The following values are all machine-learning estimates of the named functional's results, rather than calculations or measurements. Some random noise has been added.

Based on surrogate r2SCAN, the dopant segregation energy (positive if the dopant prefers the semiconductor interior to every interface site) for the Li_i defect at the interface of ZrSi on Ge (001) (remark: an idealized interface) is estimated at -0.9 eV.
Evaluating the work of separation after relaxation for the Mg (0001)/LaB6 (111) stack with 4.2e14 atoms/cm² of O between the layers (remark: this method has passed no lab check, and failed one on pairs that react) with surrogate r2SCAN+rVV10 gives about 0.8 J/m^2.
Result for Sb on the Ge sublattice at the interface of Ge (110) with an overlayer of Na (remark: an idealized interface), surrogate r2SCAN level, best-site segregation energy (interface minus semiconductor interior): -1.6 eV.
For one Si atom in place of a host Mo atom adjacent to one P atom in place of a host Se atom in MoSe2 monolayer, the surrogate HSE06 neutral binding energy (referenced to the two isolated neutral defects, positive if pairing is favoured) is 0.4 eV.
Result for a Te substitutional next to interstitial Cu in Si, surrogate HSE06 level, pairing energy (energy released on pairing) for neutral pair from neutral constituents: 0.3 eV.
Turning to the a-Zn0.7Zr0.3O1.3/Si (001) heterointerface hosting an interstitial Pt atom (remark: an idealized interface; a learned potential made the glass), the surrogate r2SCAN bulk-to-interface transfer energy (dopant energy at the best interface site minus that in the semiconductor) amounts to -0.47 eV.
Method: surrogate HSE06; property: E_b (neutral pair from neutral constituents, > 0 is attractive); structure: an As_Ge-Zrᵢ pair in germanium (Ge); value: 0.6 eV.
For the vacancy-centred Al2V cluster in diamond-cubic Ge (Fd-3m), we find the surrogate HSE06 total binding energy (energy released on assembling the neutral cluster from isolated neutral defects) to be 0.9 eV.
Note on a strontium substitutional on silicon next to a hafnium substitutional on silicon in zinc-blende SiGe (alloy in an ordered configuration): binding energy Eb for neutral pair from neutral constituents (positive if bound) with surrogate HSE06 is about 0.92 eV.
With surrogate HSE06, the cumulative binding energy for a single Mg3AsV defect in diamond cubic elemental silicon (Fd-3m, no. 227) (remark: all defects neutral) is 6.7 eV.
Next is a nearest-neighbor O_P–v_In pair in zinc-blende InP (F-43m), where surrogate HSE06 puts the association energy (neutral defects, positive if bound) at about 2.3 eV.
With the surrogate HSE06 functional, the binding energy (neutral pair from neutral constituents, > 0 is attractive) for the selenium-vacancy pair (Se(O)–V(O)) in wurtzite zinc(II) oxide (P6₃mc, No. 186) works out to 0.20 eV.
Estimated segregation energy for interstitial B at the interface that SiGe3 (001) forms with a-SiO2 (remark: an idealized interface; a learned potential made the glass) (surrogate r2SCAN): -4.13 eV.
